ML estimates for known or invented materials.

Formula; Space group; Method; Valence-band hole effective mass [m₀]
CsNa2TaP8; P4/nnc; ML-r2SCAN+rVV10; 2.04